Estimates for ideal, clean interfaces

L12 ThRh3(110)/AlB2-type YSi2(10-10) by ML-predicted r2SCAN+rVV10 -> work of separation 4.6 J/m²
cubic V3Sb(110)/tetragonal W5Si3(110) by ML-predicted r2SCAN+rVV10 -> work of separation 5.7 J/m²
B2 VTc(111)/antiperovskite Sr3BiN(100) by ML-predicted r2SCAN+rVV10 (remark: this method failed a lab check: work of separation) -> work of separation 2 J/m²
ZnO(11−20) with a Bi(0001) overlayer by ML-predicted r2SCAN+rVV10 (remark: this method failed a lab check: a work of adhesion's change between two substrates) -> work of separation 0.5 J/m²